Machine-learning estimates for real and hypothetical materials (not simulated directly).

Crystal & Space group & Theory & Result \\
\hline
Cs2Pd3S4 & Fddd & ML-hybrid DFT (HSE06) & ion-clamped dielectric constant 5.50 \\
Bi$_2$Sn$_3$Te$_6$ & No. 166 & ML-DFT (r2SCAN) & ε$_{elec}$ from r2SCAN 31.7 \\